Estimated by a model fitted to DFT

alpha-quartz SiO2 in P3221, No. 154, Hf dopant on a Si site paired with a Zn dopant on a Si site
functional: ML-estimated HSE06 hybrid DFT
remark: shallow levels aren't counted
transition level below conduction band (+1/0): 7.66 eV

wurtzite ZnO in P63mc, No. 186, C dopant on a Zn site paired with Cu at an interstitial site
functional: surrogate HSE06 hybrid DFT
remark: shallow levels aren't counted
transition level below conduction band (+3/+1): 1.01 eV